hexagonal CrCo3Pt2Se12 (P6/mmm)
functional: ML-r2SCAN+rVV10
Young's modulus E: 68 GPa

orthorhombic BaPd4P2 (Cmmm)
functional: ML-r2SCAN
Young's modulus E: 66 GPa

trigonal Rb4Hf2B7N7F12 (P-3)
functional: ML-r2SCAN
Young's modulus E: 56 GPa

orthorhombic KLiSNO8 (Pbcm)
functional: ML-r2SCAN
Young's modulus E: 30.3 GPa

BaLiSbSe3 (P21/m)
functional: ML-r2SCAN+rVV10
Young's modulus E: 51 GPa

LiNi3Au (Cmcm)
functional: ML-r2SCAN
Young's modulus E: 148 GPa

rhombohedral Pr3AsSe3 (R3c)
functional: ML-r2SCAN+rVV10
Young's modulus E: 97 GPa

rhombohedral Ga8C3OS3 (R-3m)
functional: ML-r2SCAN
Young's modulus E: 145 GPa

tetragonal BaMgInGe2 (I-4m2)
functional: ML-r2SCAN
Young's modulus E: 63 GPa

cubic Si3Co3N (Fd-3m)
functional: ML-r2SCAN
Young's modulus E: 298 GPa

orthorhombic Sc2Ir (Cmcm)
functional: ML-r2SCAN
Young's modulus E: 117 GPa

HfCrSn (P1)
functional: ML-PBEsol
Young's modulus E: 159 GPa

orthorhombic Mg2CoGaGe5 (Amm2)
functional: ML-r2SCAN
Young's modulus E: 95 GPa

cubic Fe3Bi (Pm-3n)
functional: ML-r2SCAN
Young's modulus E: 98 GPa

monoclinic AuTiV2O7 (C2)
functional: ML-r2SCAN+U
Young's modulus E: 90 GPa

hexagonal Ca2Rh3Ni (P63/mmc)
functional: ML-r2SCAN
Young's modulus E: 127 GPa